Estimates, from a fitted model

# ML-estimated lattice constant a [Å]; ML-estimated highest phonon frequency ω_max [cm⁻¹]
Eu3Sb2S8 (R-3c), 9.80 335
Ce2Ni (I4/mcm), 8.63 198
tetragonal Sr₂CoO₂Ag₂S₂ (I4/mmm), 4.006 509
cubic lanthanum tin oxide La₃SnO (Pm3̄m), 5.043 278
Rb2PdBr4 (P4/mmm), 7.39 241
rhombohedral Cu₃GeSe₃ (R3c), 10.53 271
hexagonal intermetallic ZnNi₄Ce (P6/mmm), 5.635 304
trigonal scandium silver sulfide ScAgS₂ (P3m1), 3.760 347
tetragonal ytterbium palladium arsenide YbPd₄As₂ (P4₂/mnm), 8.47 251
cubic yttrium zinc iron selenide YZn₃Fe₄Se₁₂ (Pn3̄), 9.54 277
Sm2MgS4 (I4/mmm), 9.07 345
tetragonal Hf₀.₆₆Zr₀.₃₄SiO₄ (I4₁/amd), 6.81 1030
hexagonal intermetallic LaCa₅ (P6/mmm), 7.52 173
hexagonal intermetallic GdInNi (P6̄2m), 7.42 204
cubic rhenium nitride Re₃N₇ (Im3̄m), 6.47 1002
hexagonal intermetallic Ti₂.₅₇Zr₂.₄₃Sn₃ (P6₃/mcm), 7.72 286
Ba2NbSbO6 (I4/mmm), 6.064 785
tetragonal SeZnPd₅ (P4/mmm), 3.920 225
tetragonal CeGe₀.₈₉Si₁.₁₁Cu₂ (I4/mmm), 4.148 380
cubic aluminum bismuth boride Al₂Bi₀.₁₆B₀.₈₄ (Fm3̄m), 6.81 613
Ba4Nb2O12W (R3m), 7.06 905
hexagonal InSiSn (P6̄2m), 5.098 253
rhombohedral copper aluminum chromium oxide CuAl₀.₅₁Cr₀.₄₉O₂ (R3̄m), 2.974 771
tetragonal KNdSO (P4/nmm), 4.040 414